Surrogate-model predictions

Q: What does surrogate r2SCAN+rVV10 give for C2221 Y3TaO7 (010) grown on F-43m GaP (100)?
A: The work of separation (WoS) is 1.01 J m⁻².

Q: What does surrogate r2SCAN+rVV10 give for P-3m1 SnS2(0001) on I4122 CdAs2(100)?
A: The work of separation (WoS) is 0.48 J m⁻².

Q: What does surrogate r2SCAN+rVV10 give for Ti (0001)/scheelite-structured LiYF4 (101) (remark: this method failed a lab check: a work of adhesion's change between two substrates)?
A: The interfacial cleavage energy is 1.01 J m⁻².

Q: What does surrogate r2SCAN+rVV10 give for F-43m InAs (100) grown on I-43m Ca4Al6O13 (100)?
A: The work of separation (WoS) is 0.84 J m⁻².

Task: estimate the surrogate r2SCAN+rVV10 result for P63/mmc Hf3Al3C5 (0001) grown on P-3m1 Ag2BaS2 (0001) (remark: this method failed a lab check: work of separation).
Answer: work of separation (WoS) 1.48 J m⁻²

Task: estimate the surrogate r2SCAN+rVV10 result for P6/mmm CoSn(10-10) on Pnnm CrB4(100).
Answer: work of separation (WoS) 3.53 J m⁻²

Q: What does surrogate r2SCAN+rVV10 give for Cmmm Nb5B6 (010) grown on I4/mmm In (110)?
A: The work of separation (WoS) is 3.18 J m⁻².

Task: estimate the surrogate r2SCAN+rVV10 result for Fm-3m Al (111) grown on F-43m ZrCoBi (110) (remark: this method failed a lab check: work of separation).
Answer: work of separation (WoS) 2.08 J m⁻²

Q: What does surrogate r2SCAN+rVV10 give for P63/mmc Ti2GaN (0001) grown on P63/mmc Mg (0001)?
A: The work of separation (WoS) is 2.74 J m⁻².

Task: estimate the surrogate r2SCAN+rVV10 result for Fd-3m LaRh2 (110) grown on Pm-3n Nb3Te (110).
Answer: work of separation (WoS) 5.26 J m⁻²

Q: What does surrogate r2SCAN+rVV10 give for P63/mcm Zr5Ge3(10-10) on Fm-3m Rb2PtCl6(110) (remark: this method failed a lab check: work of separation)?
A: The work of separation (WoS) is 2.34 J m⁻².

Q: What does surrogate r2SCAN+rVV10 give for Fm-3m LaMg3 (111) grown on P-31c Ti6O (10-10)?
A: The work of separation (WoS) is 3.01 J m⁻².

Task: estimate the surrogate r2SCAN+rVV10 result for Ru (0001)/Al-terminated 211 MAX-structured Ti2AlN (0001) (remark: this method has passed no lab check, and failed one on pairs that react).
Answer: interfacial cleavage energy 4.41 J m⁻²

Task: estimate the surrogate r2SCAN+rVV10 result for Fm-3m ThSe(100) on R-3m RbLaS2(10-14) (remark: this method failed a lab check: work of separation).
Answer: work of separation (WoS) 0.45 J m⁻²

Task: estimate the surrogate r2SCAN+rVV10 result for Pnma PtGe (001) grown on I41md NbAs (103).
Answer: work of separation (WoS) 1.68 J m⁻²

Q: What does surrogate r2SCAN+rVV10 give for Fm-3m Rh (111) grown on Pm-3m RuAl (100)?
A: The work of separation (WoS) is 4.96 J m⁻².

Q: What does surrogate r2SCAN+rVV10 give for Fd-3m ZrMo2 (111) grown on Pm-3m ScRh3 (100)?
A: The work of separation (WoS) is 5.62 J m⁻².

Task: estimate the surrogate r2SCAN+rVV10 result for Im-3m Nb (110) grown on Pnma MoGe2 (100).
Answer: work of separation (WoS) 3.91 J m⁻²

Q: What does surrogate r2SCAN+rVV10 give for P63/mmc CrSb (10-10) grown on P6422 TaSi2 (0001)?
A: The work of separation (WoS) is 2.51 J m⁻².

Q: What does surrogate r2SCAN+rVV10 give for Fm-3m Pd (110) grown on R-3m Ba3As2O8 (0001) (remark: this method failed a lab check: work of separation)?
A: The work of separation (WoS) is 0.74 J m⁻².

Task: estimate the surrogate r2SCAN+rVV10 result for P6222 NbGe2 (10-11) grown on R-3 MnTiO3 (01-12) (remark: this method failed a lab check: work of separation).
Answer: work of separation (WoS) 1.41 J m⁻²

Task: estimate the surrogate r2SCAN+rVV10 result for P4/nmm Ba2OTe (001) grown on R-3c AlF3 (10-14).
Answer: work of separation (WoS) 0.4 J m⁻²

Q: What does surrogate r2SCAN+rVV10 give for P63mc MgTe (10-10) grown on I41/a SrWO4 (112)?
A: The work of separation (WoS) is 0.85 J m⁻².

Task: estimate the surrogate r2SCAN+rVV10 result for P213 PdGa (110) grown on P4/mbm KAlF4 (001) (remark: this method failed a lab check: work of separation).
Answer: work of separation (WoS) 0.22 J m⁻²

Q: What does surrogate r2SCAN+rVV10 give for Pnma Nb2C (011) grown on R-3c Zr3O (10-11)?
A: The work of separation (WoS) is 3.45 J m⁻².

Q: What does surrogate r2SCAN+rVV10 give for Cmcm Fe3Al2Si4(001) on Im-3m Fe(100)?
A: The work of separation (WoS) is 4.43 J m⁻².

Q: What does surrogate r2SCAN+rVV10 give for P63/mmc YSF (0001) grown on Fm-3m HgF2 (111)?
A: The work of separation (WoS) is 1.1 J m⁻².

Task: estimate the surrogate r2SCAN+rVV10 result for P63/mmc Ru (0001) grown on Cmcm TaB (010).
Answer: work of separation (WoS) 6.04 J m⁻²

Task: estimate the surrogate r2SCAN+rVV10 result for CoAl (110)/fluorite-structured ThO2 (111) (remark: this method failed a lab check: a work of adhesion's change between two substrates).
Answer: interfacial cleavage energy 1.1 J m⁻²

Task: estimate the surrogate r2SCAN+rVV10 result for Pm-3m YZn (110) grown on Fm-3m LaS (100).
Answer: work of separation (WoS) 1.2 J m⁻²

Task: estimate the surrogate r2SCAN+rVV10 result for I4/mcm Ta2B (211) grown on Fm-3m TiN (100).
Answer: work of separation (WoS) 2.51 J m⁻²

Task: estimate the surrogate r2SCAN+rVV10 result for P-3m1 Ti2O (0001) grown on Fd-3m YRh2 (111).
Answer: work of separation (WoS) 3.93 J m⁻²